Ni3AgCu (C2/m) | ML-r²SCAN | cohesive energy E_c: 4.00 eV atom⁻¹